Surrogate-model predictions

ML-estimated r2SCAN+rVV10 predicts that tetragonal Hf2Ge(112) grown on rhombohedral RbHoSe2(10-14) (remark: this method failed a lab check: work of separation) has an ideal work of separation of 1.28 J/m^2.
ML-estimated r2SCAN+rVV10 gives cubic Nb(110) grown on tetragonal HfSiS(001) an ideal work of separation of 2.28 J/m^2.
ML-estimated r2SCAN+rVV10 gives Fm-3m Co(111) on P63/mmc Zn(0001) an ideal work of separation of 3.02 J/m^2.
ML-estimated r2SCAN+rVV10 predicts that orthorhombic Te2SO7(010) grown on tetragonal HgI2(001) has an ideal work of separation of 0.1 J/m^2.
ML-estimated r2SCAN+rVV10 predicts that hexagonal LaGa2(10-12) grown on tetragonal CoPt(001) has an ideal work of separation of 3.21 J/m^2.
ML-estimated r2SCAN+rVV10 predicts that Immm Ti3B4(001) on I4/mmm La2O2Te(101) (remark: this method failed a lab check: work of separation) has an ideal work of separation of 0.91 J/m^2.
ML-estimated r2SCAN+rVV10 gives P-3m1 Tm2O2S(0001) on P212121 ZnO2H2(010) an ideal work of separation of 1.2 J/m^2.
ML-estimated r2SCAN+rVV10 gives hexagonal Hf5Al3N(10-10) grown on tetragonal Hf3Te2(001) an ideal work of separation of 0.86 J/m^2.
ML-estimated r2SCAN+rVV10 predicts that I4/mmm Pt2Si(100) on P63/mmc Dy(0001) has an ideal work of separation of 4.15 J/m^2.
ML-estimated r2SCAN+rVV10 gives P42/mnm RuO2(100) on P63/mmc AgAlO2(11-20) (remark: this method failed a lab check: work of separation) an ideal work of separation of 0.86 J/m^2.
ML-estimated r2SCAN+rVV10 predicts that cubic YSe(100) grown on hexagonal NiSb(10-11) has an ideal work of separation of 1.9 J/m^2.
ML-estimated r2SCAN+rVV10 gives P63/mmc Hf(10-11) on C2/m NbTe2(10-1) an ideal work of separation of 2.22 J/m^2.